Neural-network predictions (not first-principles results).

With ML-HSE06, we obtain for hexagonal Gd₂₅S₃O₄₈ (P-6m2) a predicted energy band gap of 0.05 eV.

With ML-GW (G₀W₀@r²SCAN), we obtain for trigonal SrCl₂ (P3m1) a predicted energy band gap of 8.30 eV.

Calculations on orthorhombic IrPt₂Zn (Pmmm) with ML-HSE06 yield a predicted energy band gap of 0.00 eV.

Calculations on monoclinic HfGeNb₄O₈Cl₄ (C2/m) with ML-HSE06 yield a predicted energy band gap of 1.47 eV.

Calculations on tetragonal SnB₂S (I-42d) with ML-HSE06 yield a predicted energy band gap of 1.24 eV.

With ML-DD-RSH-CAM, we obtain for Mg3B2N4 (Ccce) a predicted energy band gap of 5.05 eV.

With ML-DD-r²SCANH with spin-orbit coupling, we obtain for triclinic Cs₄Cu₃AuTe₁₄Se₂ (P1) a predicted energy band gap of 0.99 eV.

Calculations on monoclinic TmZnO₂F (P2₁/m) with ML-HSE06 (remark: 4f levels left out) yield a predicted energy band gap of 4.83 eV.

Calculations on orthorhombic Y₂SnTe₅ (Pbam) with ML-HSE06 yield a predicted energy band gap of 0.00 eV.

With ML-HSE06, we obtain for tetragonal Mg₃In₂F₁₂ (P4/mbm) a predicted energy band gap of 6.97 eV.

Calculations on MgBe2Zn2O5 (P4/nmm) with ML-HSE06 yield a predicted energy band gap of 3.95 eV.

Calculations on monoclinic AgV₂F₈ (C2/m) with ML-HSE06 yield a predicted energy band gap of 0.00 eV.

Calculations on CdAuSn2Se4 (Fmm2) with ML-HSE06 yield a predicted energy band gap of 0.00 eV.

With ML-GW (G₀W₀@r²SCAN), we obtain for monoclinic K₂BeGeO₄ (C2/m) a predicted energy band gap of 7.07 eV.

Calculations on monoclinic Th(AsO₄)Br (C2/m) with ML-DD-r²SCANH with spin-orbit coupling yield a predicted energy band gap of 5.74 eV.

Calculations on triclinic C₁₆H₈F₈I₄S₂ (P-1) with ML-HSE06 yield a predicted energy band gap of 3.73 eV.